Estimates for ideal, clean interfaces

Crystal	Functional	Remark	Interface separation energy [J/m2]
Cmce Ba2PdF6(100) covered by I4/mcm CoSn2(110)	ML-predicted r2SCAN+rVV10	this method failed a lab check: work of separation	0.65
F-43m ZnTe(110) covered by Pbcn Mo2C(101)	ML-predicted r2SCAN+rVV10	this method failed a lab check: work of separation	1.86
P-3m1 Sb2Te(0001) covered by Immm V3B4(001)	ML-predicted r2SCAN+rVV10	-	2.24
I4/mmm Mn2Au(001) covered by P63/mmc Hf(10-10)	ML-predicted r2SCAN+rVV10	-	3.69
Pnnm CaCl2(100) covered by Pnma CoB(001)	ML-predicted r2SCAN+rVV10	this method failed a lab check: work of separation	0.59
Imm2 Cu2SnTe3(010) on Pm-3m NbRh3(110)	ML-predicted r2SCAN+rVV10	-	2.5
I41/amd ZrSiO4(100) covered by Pm-3m RuAl(110)	ML-predicted r2SCAN+rVV10	this method failed a lab check: work of separation	1.07
Fddd RuGa2(010) covered by I4/m Ta4N5(100)	ML-predicted r2SCAN+rVV10	this method failed a lab check: work of separation	2.39
I-4 ZnIn2Se4(001) covered by Pmc21 InGaN2(100) [wurtzite (11-20)]	ML-predicted r2SCAN+rVV10	-	1.48
R-3m AgInO2(01-12) on Pm-3m KTaO3(110)	ML-predicted r2SCAN+rVV10	-	1.11
Fm-3m YH2(111) covered by Pnma Ru2Si(001)	ML-predicted r2SCAN+rVV10	-	2.48
I41/a CaWO4(001) covered by Im-3m Mo(110)	ML-predicted r2SCAN+rVV10	this method failed a lab check: work of separation	1.54